compound & symmetry & theory & result \\
\hline
Hf$_4$F$_4$CuIN$_2$S & P$\bar{1}$ & ML-r2SCAN+rVV10 shifted to the HSE06 gap & refractive index at 589 nm 2.9 \\
HfTaV$_3$O$_{12}$ & R3c & ML-r2SCAN & reflectance below the gap 0.11 \\